Task: estimate the ML model of a learned potential result for melt-quenched amorphous Ge₇₂Mg₁₄Sb₁₄.
Answer: density 4.84 g/cm³

Q: What does ML-r2SCAN give for Au4GaSn5 [Immm]?
A: The shear modulus is 15.5 GPa.

Task: estimate the ML-optB86b-vdW result for HfBaTe₂(023) surface [#63].
Answer: work function 2.93 eV

Q: What does ML-HSE06 give for Al on Be's site in Cd4BeS5 [I-4] (remark: further charges may be stable)?
A: The transition level above valence band (+1/0) is 2.60 eV.

Task: estimate the ML-r2SCAN result for AuSr₂Ba₄(131) surface [#12].
Answer: work function 2.46 eV

Task: estimate the ML-r2SCAN+rVV10 result for the 4H-CdBr₂(0001)/tetragonal CuInSe₂(110) interface (remark: this method failed a lab check).
Answer: work of separation 0.18 J/m²

Q: What does ML-r2SCAN give for LaNiPdGe [P-3m1]?
A: The plasma frequency is 4.61 eV.

Q: What does ML-r2SCAN give for NiMg₃Sc₄(001) surface [#123]?
A: The surface energy is 0.98 J/m2.

Q: What does ML-r2SCAN+rVV10 with HSE06 band edges give for the cubic SrF₂(111)/cubic LiCl(100) heterointerface?
A: The valence offset (film less substrate) is -2.24 eV.

Task: estimate the ML-G0W0 with spin-orbit coupling result for Zn₄TeO₇ [#216].
Answer: predicted band gap 2.67 eV

Q: What does ML-PBEsol give for RuC4 [P2/m]?
A: The resistivity at 300 K is 11.1 μΩ cm.

Task: estimate the ML-r2SCAN+rVV10 with HSE06 band edges result for Nb(110) on a SrMoO₄(001) substrate.
Answer: electron barrier 0.68 eV

Task: estimate the ML-r2SCAN+D3 result for amorphous Si14Ge17Se69 (remark: a learned potential made the glass).
Answer: predicted gap without tail states 1.89 eV

Q: What does ML-r2SCAN give for Ni2Ge3S8 [R-3m]?
A: The mean lattice thermal conductivity with one isotope of each element at 300 K by the Boltzmann equation in r2SCAN is 9.9 W/(m K).

Task: estimate the ML-r2SCAN result for PbFe₃Ge [#166].
Answer: shear modulus 43.5 GPa

Task: estimate the ML-HSE06 + spin-orbit coupling result for a SiGe (Ge content 71.875%)/SiGe (Ge content 56.25%) heterostructure, pseudomorphic on Si₀.₇₅Ge₀.₂₅(001) (remark: this method failed a lab check).
Answer: electron barrier from the first layer into the second -0.06 eV

Q: What does ML-HSE06 + spin-orbit coupling give for an In₀.₅Al₀.₃₇₅Ga₀.₁₂₅As/GaAs heterostructure, pseudomorphic on GaSb(001) (remark: this method failed a lab check)?
A: The electron barrier from the first layer into the second is -0.24 eV.

Q: What does ML-r2SCAN+rVV10 give for the trigonal BaMg₂Bi₂(10-11)/zircon-type ZrSiO₄(110) interface (remark: this method failed a lab check)?
A: The work of separation is 0.56 J/m².

Q: What does ML-r2SCAN give for the crystalline IrNbN₂–ZrO₂ interface (remark: a learned potential made the glass)?
A: The unrelaxed work of separation is 2.31 J/m².

Q: What does ML-r2SCAN give for the Zr₃In–ZrO₂ interface, with 4.5 interfacial O atoms per nm² (remark: a learned potential made the glass)?
A: The unrelaxed work of separation is 3.78 J/m².

Q: What does ML-r2SCAN give for Rh₂MgCaO₅ [#12]?
A: The bulk modulus is 153 GPa.

Q: What does ML-r2SCAN give for Pd in the Co matrix (T = 650 K)?
A: The free energy of segregation to grain boundaries is -0.31 eV.

Task: estimate the ML-r2SCAN result for a-B₂₆Nb₂₄Zr₅₀ (remark: a learned potential made the glass; the modulus is about 15% above a fully relaxed glass's).
Answer: Young's modulus 112 GPa

Q: What does ML-r2SCAN+rVV10 with HSE06 band edges give for substitutional Sn on the In site (Sn_In) in In₃CrS₄ [#9] (at the chemical potential limit most favorable to the defect) (remark: further charges may be stable)?
A: The formation energy with Fermi level in mid gap is 0.30 eV.

Q: What does ML-r2SCAN+rVV10 give for melt-quenched amorphous Ti₀.₈Hf₀.₂O₂ (remark: a learned potential made the glass)?
A: The formation energy is -3.39 eV/atom.

Task: estimate the ML-r2SCAN result for the Hf_S + S_Hf antisite pair in Hf₂S (dihafnium sulfide) [#194] (charge: 0).
Answer: energy to exchange two nearby atoms 7.94 eV

Task: estimate the ML-r2SCAN result for La₂PbO₅(010) surface [#28].
Answer: ionization potential 5.85 eV

Q: What does ML-r2SCAN give for Pt₂MgBa₃O₉ [#194] (remark: without LO-TO splitting)?
A: The highest zone-center phonon is 717 cm-1.

Q: What does ML-r2SCAN give for Cr4SiSe8 [F-43m] (remark: without LO-TO splitting)?
A: The highest zone-center phonon is 353 cm-1.

Q: What does ML-r2SCAN+rVV10 give for melt-quenched amorphous Ti₀.₇₇Te₀.₂₃O₂ (remark: a learned potential made the glass)?
A: The density is 4.34 g/cm³.

Task: estimate the ML-r2SCAN+rVV10 result for melt-quenched amorphous B₂₃In₇₁N₆ (ρ = 2.896 g/cm³) (remark: a learned potential made the glass).
Answer: Young's modulus 106 GPa

Q: What does ML-r2SCAN give for Zn4Al3 [C2/m]?
A: The formation energy is 0.07 eV/atom.